1. CaAs2O6 [C2/m]: ML-r²SCAN elastic constant (C66) 88.7 GPa